# Predictions of a model fitted to DFT for materials that may not exist (not simulated directly)

With ML-r2SCAN+rVV10, we obtain for Fm-3m Cs₂TeCl₆(110)/Fm-3m GeTe(110) (remark: this method failed a lab check) a separation work of 0.22 J/m2. Calculations on I-42m Cu₂CdSiTe₄(110)/F-43m GaAs(110) with ML-r2SCAN+rVV10 (remark: this method failed a lab check) yield a separation work of 0.59 J/m2. With ML-r2SCAN+rVV10, we obtain for R-3m B₆P(0001)/Pm-3n Cr₃Si(110) (remark: this method failed a lab check) a separation work of 5.39 J/m2. Calculations on Pnma TlF₃(101)/P2₁/c Ag₂SiS₃(001) with ML-r2SCAN+rVV10 (remark: this method failed a lab check) yield a separation work of 0.71 J/m2. Calculations on Ccce AuSn₄(001)/P3₂21 SiO₂(10-10) with ML-r2SCAN+rVV10 (remark: this method failed a lab check) yield a separation work of 1.41 J/m2. With ML-r2SCAN+rVV10, we obtain for Cmcm Pd₃Te₂(010)/F-43m SiGe(110) (remark: this method failed a lab check) a separation work of 2.09 J/m2. With ML-r2SCAN+rVV10, we obtain for P2₁/c La₂SiO₅(010)/Fd-3m C(111) (remark: this method failed a lab check) a separation work of 1.80 J/m2. Calculations on I4mm BaSrTi2O6(110) [perovskite (100)] on Cmc21 Rb2Se3(010) with ML-r2SCAN+rVV10 (remark: this method failed a lab check) yield a separation work of 0.85 J/m2. With ML-r2SCAN+rVV10, we obtain for Pm-3m SmRh(100)/P-3m1 Er₂O₂Se(0001) (remark: this method failed a lab check) a separation work of 1.76 J/m2. With ML-r2SCAN+rVV10, we obtain for Pnma Mg₂SiO₄(101)/Fm-3m PbS(100) (remark: this method failed a lab check) a separation work of 1.03 J/m2. With ML-r2SCAN+rVV10, we obtain for 4H SiC(11-20)/F-43m AlSb(110) (remark: this method failed a lab check) a separation work of 1.53 J/m2. Calculations on R-3m RbLaO2(0001) on I4/mmm CaO2(001) with ML-r2SCAN+rVV10 (remark: this method failed a lab check) yield a separation work of 0.18 J/m2. With ML-r2SCAN+rVV10, we obtain for Fm-3m Cu(110)/Fm-3m TiN(100) (remark: this method failed a lab check) a separation work of 1.87 J/m2. Calculations on P6₃/mmc LaSeF(10-10)/I4/mmm PbF₄(001) with ML-r2SCAN+rVV10 (remark: this method failed a lab check) yield a separation work of 0.97 J/m2. Calculations on Fm-3m AgBr(100)/Pnma Ca₂SiO₄(100) with ML-r2SCAN+rVV10 (remark: this method failed a lab check) yield a separation work of 0.81 J/m2. With ML-r2SCAN+rVV10, we obtain for R-3m PtCoO₂(0001)/Pbam Ca₂SnO₄(010) (remark: this method failed a lab check) a separation work of 2.98 J/m2.